Surrogate-model predictions

* film of cubic C(100) on tetragonal CuGaS2(110): ML-estimated r2SCAN+rVV10 work of separation W_sep 3.21 J m-2
* film of tetragonal Zr9S2(001) on cubic LaP(100): ML-estimated r2SCAN+rVV10 (remark: this method failed a lab check: work of separation) work of separation W_sep 1.95 J m-2